Machine-learning estimates, not calculations

{"formula": "polar orthorhombic hafnium(IV) oxide", "sg": "Pca2_1", "case": "vanadium interstitial adjacent to a vanadium interstitial", "xc": "estimated HSE06", "remark": "shallow levels aren't counted", "transition level ε(2−/3−) measured down from the CBM [eV]": 0.37}
{"formula": "alpha-Al2O3", "sg": "R-3c", "case": "Y on Al's site next to Zr on Al's site", "xc": "ML-estimated HSE06", "remark": "shallow levels aren't counted", "transition level ε(−/2−) measured from the VBM [eV]": 7.88}